Machine-learning estimates, not calculations

With ML-r2SCAN+rVV10, we obtain for P63/mmc Ta2AlC(0001) on Fm-3m Li2S(111) (remark: this method failed a lab check: work of separation) a work of separation of 1.09 J/m².

Calculations on the HfO2 (210) (polar orthorhombic hafnia type)–CuPd (110) interface with ML-r2SCAN+rVV10 (remark: this method failed a lab check: a work of adhesion's change between two substrates) yield a work of separation of 1.34 J/m².

Calculations on a film of Fm-3m Au (100) on Fm-3m HoTe (100) with ML-r2SCAN+rVV10 yield a work of separation of 1.85 J/m².

Calculations on a film of Pnma IrSi (101) on Cmce KO (111) with ML-r2SCAN+rVV10 (remark: this method failed a lab check: work of separation) yield a work of separation of 0.7 J/m².